Surrogate-model predictions

* Sr2NI(10-14) with a BiTi8O7(010) overlayer: ML-r2SCAN+rVV10 (remark: this method failed a lab check: work of separation) work of separation W_sep 0.7 J m⁻²
* Pm-3m VTc(111) on R-3m Bi2Te3(0001): ML-r2SCAN+rVV10 (remark: this method failed a lab check: work of separation) work of separation W_sep 2.4 J m⁻²
* CuAl(11-2) with a Sn(101) overlayer: ML-r2SCAN+rVV10 work of separation W_sep 1.7 J m⁻²
* AlGaN2(010) [wurtzite (10-10)] with a rhombohedral Al2O3(01-12) overlayer: ML-r2SCAN+rVV10 work of separation W_sep 1.3 J m⁻²
* Rb2O(100) with a MgTe2(100) overlayer: ML-r2SCAN+rVV10 work of separation W_sep 0.4 J m⁻²
* hexagonal NbN(10-10) with a Mo2B(101) overlayer: ML-r2SCAN+rVV10 work of separation W_sep 3.6 J m⁻²
* Fm-3m InTe(100) on Fd-3m Pd13Te3(100): ML-r2SCAN+rVV10 work of separation W_sep 2 J m⁻²
* Cmcm SrSn(010) on P63/mmc Ru(10-11): ML-r2SCAN+rVV10 work of separation W_sep 2 J m⁻²
* I41md NbAs(001) on I4/mcm KInTe2(211): ML-r2SCAN+rVV10 (remark: this method failed a lab check: work of separation) work of separation W_sep 1.9 J m⁻²
* Fm-3m Cu(100) on I4/m Nb5Se4(100): ML-r2SCAN+rVV10 work of separation W_sep 1 J m⁻²
* SrZnO2(001) with a Pb3O4(110) overlayer: ML-r2SCAN+rVV10 work of separation W_sep 0.9 J m⁻²
* TaB(010) with a MgCu2(110) overlayer: ML-r2SCAN+rVV10 work of separation W_sep 4.3 J m⁻²
* P6/mmm LaGa2(0001) on R-3 YI3(0001): ML-r2SCAN+rVV10 (remark: this method failed a lab check: work of separation) work of separation W_sep 1 J m⁻²
* La(001)–α-silicon nitride-structured Si3N4(10−10) interface: ML-r2SCAN+rVV10 (remark: this method failed its lab check) work of separation W_sep 3.5 J m⁻²
* Ga(010)–HfSi(210) interface: ML-r2SCAN+rVV10 (remark: this method has passed no lab check, and failed one on pairs that react) work of separation W_sep 2.1 J m⁻²
* I-42m Cu2ZnSiTe4(001) on R-3m CuRhO2(01-12): ML-r2SCAN+rVV10 work of separation W_sep 0.9 J m⁻²
* P63/mmc Hf(10-11) on P-6m2 WC(10-10): ML-r2SCAN+rVV10 work of separation W_sep 5.4 J m⁻²
* Fm-3m Ir(100) on I-42d AgGaS2(110): ML-r2SCAN+rVV10 (remark: this method failed a lab check: work of separation) work of separation W_sep 2.6 J m⁻²
* CsN3(110) with a TiRu(100) overlayer: ML-r2SCAN+rVV10 (remark: this method failed a lab check: work of separation) work of separation W_sep 0.6 J m⁻²
* Na2PtO2(011) with a Ca2Pt3O8(0001) overlayer: ML-r2SCAN+rVV10 work of separation W_sep 1.5 J m⁻²
* R-3m PtTe(0001) on P42/nmc ZrO2(001): ML-r2SCAN+rVV10 (remark: this method failed a lab check: work of separation) work of separation W_sep 0.4 J m⁻²
* ThN(100) with a Be(10-10) overlayer: ML-r2SCAN+rVV10 work of separation W_sep 2.9 J m⁻²
* Pnnm NiSb2(010) on R-3m RbNdS2(10-14): ML-r2SCAN+rVV10 (remark: this method failed a lab check: work of separation) work of separation W_sep 0.4 J m⁻²
* Ta(110)–ThO2(110) interface: ML-r2SCAN+rVV10 (remark: this method failed a lab check: a work of adhesion's change between two substrates) work of separation W_sep 1.6 J m⁻²